crystal  symmetry  case  theory  remark  result
amorphous Si54C30Al16 oxide  -  -  ML-r²SCAN+rVV10  a learned potential made the glass  Young modulus 57 GPa
Rb2GeTeO6  No. 40  -  ML-r²SCAN+rVV10  -  effective mass (holes) 6.5 m0
Mn3GeC  No. 63  -  ML-r2SCAN  -  estimated energy band gap 0.00 eV
CeOs2P2 (cerium osmium phosphide)  No. 139  -  ML-r2SCAN  -  estimated energy band gap 0.00 eV
Ir (111) bonded to Sn-terminated SrSnO3 (010)  -  -  ML-r²SCAN+rVV10 with HSE06 band edges  -  ΦBn 1.38 eV
fcc rhodium  -  isolated Mg impurity  ML-r2SCAN  -  enthalpy of solution from the pure element -0.83 eV
RuB2 on Cd2SeTe(110)  -  -  ML-r²SCAN with HSE06 band edges  this method failed a lab check  ΦBn -0.26 eV
Rh2Ni7  Pm  -  ML-r2SCAN  -  bulk modulus B 220 GPa
SrSiP2  I-42d  -  ML-r2SCAN  -  conduction-band effective mass 0.48 m0
NiAl (110) bonded to LiGaO2 (010)  -  -  ML-r²SCAN+rVV10  this method failed a lab check  reversible work per unit area to separate the interface into two free surfaces 1.43 J m⁻²
Pt3Sn (111) bonded to BaF2 (110)  -  -  ML-r²SCAN+rVV10 with HSE06 band edges  -  ΦBn 4.34 eV
Tc (10-10)/HgCdTe2 (001) [zincblende (100)] Schottky contact  -  -  ML-r²SCAN+rVV10 with HSE06 band edges  this method failed a lab check  ΦBn -0.27 eV
Ba2C2As2O  No. 12  -  ML-r²SCAN and PBEsol+U  -  electronic dielectric constant 6.08
Co10Ge3O16  R-3m  -  ML-HSE06  -  estimated energy band gap 3.20 eV
Ti2MoGe  P4/mmm  -  ML-r2SCAN  -  ωp 3.77 eV
C4H4N6S2  P42/nmc  -  ML-r2SCAN  without LO-TO splitting  ω_max(Γ) 3481 cm⁻¹
InSiS3  No. 12  F atom occupying a S lattice site  ML-r²SCAN+rVV10 with HSE06 band edges  further charges may be stable  (-/0) charge transition level above the VBM 1.74 eV
La-Rh-Ga compound LaRh2Ga3  No. 191  (11-20) facet  ML-PBEsol  -  surface energy per unit area 1.32 J m⁻²
Pd(001) on Nb2O5(111) (B-type pentoxide structure)  -  -  ML-r²SCAN+rVV10  this method failed a lab check  reversible work per unit area to separate the interface into two free surfaces 1.11 J m⁻²
Ba3In2P4 (barium indium phosphide)  No. 15  Mg atom occupying an In lattice site  ML-HSE06  further charges may be stable  (-/0) charge transition level above the VBM 0.04 eV
ErTa6Si4 (erbium tantalum silicide)  No. 187  -  ML-r2SCAN  -  ΔEf -0.60 eV per atom
1L-SnSe in contact with Ti3C2Cl2  -  -  ML-r²SCAN+rVV10 with HSE06 band edges  this method failed a lab check  ΦBn 1.31 eV
Y2MnSi2  P4/mbm  -  ML-r2SCAN  -  ωp 2.13 eV
CdTe/Cd0.8125Mg0.1875S on In0.8125Al0.1875Sb(001)  -  -  ML-HSE06 + spin-orbit coupling  this method failed a lab check  conduction-band offset (Cd0.8125Mg0.1875S minus CdTe) -0.49 eV
amorphous niobium strontium hafnium oxide (Sr/(Nb+Sr+Hf) = 0.24, Hf/(Nb+Sr+Hf) = 0.11)  -  -  ML-r2SCAN  a learned potential made the glass  static dielectric constant 19.0
P42/mnm Ti2N(210) on I4/mmm Ca4P2O(001)  -  -  ML-r²SCAN+rVV10  this method failed a lab check  work per unit area to separate the interface into two free surfaces 1.55 J m⁻²
HfRh/Si (110) interface  -  -  ML-r²SCAN with HSE06 band edges  this method failed a lab check  ΦBn 0.49 eV
K2Be3S4 (potassium beryllium sulfide)  No. 72  -  ML-r2SCAN  -  conduction-band effective mass 0.59 m0
La12Al16GeAu7  No. 12  -  ML-r2SCAN  -  estimated energy band gap 0.00 eV
TlIn3Te4 (thallium indium telluride)  No. 97  -  ML-r²SCAN and r²SCAN+rVV10  -  static εr 31.6
MgAl2C2 (magnesium aluminum carbide)  No. 164  C self-interstitial  ML-r²SCAN with HSE06 band edges  further charges may be stable  (0/+) charge transition level above the VBM 1.02 eV
C10H8Br2CdN2  C2/c  -  ML-r2SCAN  without LO-TO splitting  ω_max(Γ) 3210 cm⁻¹